Estimates for ideal, clean interfaces

crystal & theory & remark & interfacial work of separation [J/m2] \\
\hline
Ru(0001) (P6$_{3}$/mmc) on an YVO$_{4}$(100) (I4$_{1}$/amd) substrate & ML-predicted r2SCAN+rVV10 & this method failed a lab check: work of separation & 1.07 \\
Pm-3m NbRh3(100) on Pm-3m KTaO3(100) & ML-predicted r2SCAN+rVV10 & this method failed a lab check: work of separation & 1.02 \\
MnAl(001) (P4/mmm) on a CuPN$_{2}$(110) (I-42d) substrate & ML-predicted r2SCAN+rVV10 & this method failed a lab check: work of separation & 2.67 \\
LaMg$_{3}$(100) (Fm-3m) on a Ru$_{7}$B$_{3}$(0001) (P6$_{3}$mc) substrate & ML-predicted r2SCAN+rVV10 & - & 3.69 \\